Surrogate-model predictions for materials that may not exist (not simulated directly)

ML-r2SCAN with HSE06 band edges gives a C monovacancy in HoAl3C3 [P63/mmc] (optimal growth conditions for forming the defect) (remark: further charges may be stable) a ΔH_f (E_F = E_VBM + E_g/2) of 0.30 eV.
an ML model of the study of a defect (r2SCAN+rVV10, against HSE06's band edges, with one trapped carrier's self-interaction removed) gives Al substituting for Ge in germanium(IV) sulfide [P21/c] (remark: further charges may be stable) a defect formation energy for a midgap Fermi level, minimized over the allowed atomic chemical potentials of 0.35 eV.
ML-r2SCAN+rVV10 with HSE06 band edges gives the H interstitial in Cs2Cd3TeS3 [Pna21] (optimal growth conditions for forming the defect) (remark: further charges may be stable) a ΔH_f (E_F = E_VBM + E_g/2) of 1.34 eV.
an ML model of the study of a defect (r2SCAN, against HSE06's band edges, with one trapped carrier's self-interaction removed) predicts that Sn substituting for Bi in Ba2ErBiO6 [C2/m] (remark: further charges may be stable) has a defect formation energy for a midgap Fermi level, minimized over the allowed atomic chemical potentials of 0.03 eV.
ML-r2SCAN with HSE06 band edges predicts that the Ra self-interstitial in Ra2P6O17 [P21] (optimal growth conditions for forming the defect) (remark: further charges may be stable) has a ΔH_f (E_F = E_VBM + E_g/2) of 3.46 eV.
ML-r2SCAN+rVV10 with HSE06 band edges predicts that Y substituting for Nb in Rb2NbCl6 [I4/mmm] (optimal growth conditions for forming the defect) (remark: further charges may be stable) has a ΔH_f (E_F = E_VBM + E_g/2) of 0.92 eV.
ML-r2SCAN with HSE06 band edges predicts that Dy substituting for Y in yttrium sesquiselenide [P-3m1] (optimal growth conditions for forming the defect) (remark: further charges may be stable) has a ΔH_f (E_F = E_VBM + E_g/2) of 0.10 eV.
ML-r2SCAN+rVV10 with HSE06 band edges predicts that the Al self-interstitial in Sr2Al16GeSb12P4 [P-1] (optimal growth conditions for forming the defect) (remark: further charges may be stable) has a ΔH_f (E_F = E_VBM + E_g/2) of 1.83 eV.
ML-r2SCAN with HSE06 band edges predicts that Nb substituting for Si in GeSi [F-43m] (optimal growth conditions for forming the defect) (remark: further charges may be stable) has a ΔH_f (E_F = E_VBM + E_g/2) of 3.33 eV.
ML-r2SCAN+rVV10 with HSE06 band edges predicts that Dy on Ga's site in Ag2Ga2Te3Se [C2] (in the growth that favours it most) (remark: further charges may be stable) has a ΔH_f (E_F = E_VBM + E_g/2) of 1.68 eV.
ML-r2SCAN with HSE06 band edges gives Pd on Pt's site in Cs2PdPt2Se2S2 [P-3m1] (in the growth that favours it most) (remark: further charges may be stable) a ΔH_f (E_F = E_VBM + E_g/2) of 0.20 eV.
ML-r2SCAN with HSE06 band edges gives H on O's site in Ra4Ge3O10 [I4/mmm] (in the growth that favours it most) (remark: further charges may be stable) a ΔH_f (E_F = E_VBM + E_g/2) of -0.31 eV.